Surrogate-model predictions (not calculations).

MgZn3S4 (P-4m2) was studied in ML-r²SCAN+rVV10 and r²SCAN, where its largest shear thickness coupling k2 equals 1 %.